Estimates from a network trained on simulations

ML-r²SCAN and HSE06 run on LaAg2(SO4)4 [No. 12] finished: ε_s = 9.5
ML-DFT (r2SCAN) run on Hf3(BO3)(OH)3 [No. 82] finished: ε_s = 19.0